All values below are estimates from a machine-learned model of what the named method would give, not calculations or measurements. Some random noise has been added.

The ML-predicted HSE06 data give the defect-defect binding energy for a defect pair in In0.5Ga0.5As, with In and Ga in alternate (001) planes (the real alloy is mostly random) with the Sb-on-As substitution next to an extra Mo atom between lattice sites (remark: all defects neutral) as 0.4 eV.
With exchange and correlation described by ML-predicted HSE06, the neutral binding energy (referenced to the two isolated neutral defects, positive if pairing is favoured) for one Cl atom in an interstitial position and the Cu_i defect on neighbouring sites in GeO2 (P42/mnm) is 2.1 eV.
The ML-predicted r2SCAN functional places the relaxed separation work for an overlayer of NiAl(110) on α-MoB-type WB(112) with Mg at a dose of 7.8e14 cm^-2 at the buried interface (remark: not checked against measurements) at about 1.8 J/m2.
If ML-predicted HSE06 is used for a complex of the Sn_Si substitutional defect and a substitutional Sc atom at nearest-neighbour separation in Si (Fd-3m), the resulting neutral complex binding energy is 0.7 eV.
The ML-predicted HSE06 value of the neutral binding energy (referenced to the two isolated neutral defects, positive if pairing is favoured) for a pair of adjacent defects in monolayer WS2 comprising a single Sb atom replacing S and substitutional Cl on the S site is about 1.6 eV.
In the ML-predicted HSE06 description of Sb on the Se sublattice as a nearest neighbour of one P atom in place of a host Se atom in zinc-blende ZnSe, the binding energy (drop in energy from two distant neutral defects to one neutral pair) is 0.8 eV.
Using ML-predicted HSE06, we find that the neutral binding energy (referenced to the two isolated neutral defects, positive if pairing is favoured) for the 1NN complex of Sr occupying one Si site with Ag at a site normally held by Si in SiGe (F-43m) is about 0.9 eV.
According to ML-predicted r2SCAN+rVV10, the impurity-modified work of separation for an interface holding N at 1/2 monolayer coverage between Os(0001) and ε-TaN-type TaN(10-11) (remark: this method has passed no lab check, and failed one on pairs that react) equals 2.9 J/m2.
Turning to Ga on SiGe(001) with a single H interstitial at the interface (remark: an idealized interface), the ML-predicted r2SCAN best-site segregation energy (interface minus semiconductor interior) amounts to -1.1 eV.
We report the ML-predicted r2SCAN relaxed work of separation (cost per unit area of detaching the film, with the impurity on the more favourable face) for Ir(111) on CeO2(111) (fluorite structure) with O impurities at 4.5e14 cm⁻² between them (remark: not checked against measurements) as 0.6 J/m².
As for Zn at an interstitial site in the interfacial region of Pt/Si(111) (remark: an idealized interface), the interface segregation energy with ML-predicted r2SCAN comes out at -3.6 eV.
Q: What is the ML-predicted HSE06 pair binding energy (neutral charge states, negative if unbound) for the first-neighbour pair formed by Mn on the Ca sublattice and the Ni-on-Ca substitution in CaF2? A: about 1.4 eV.
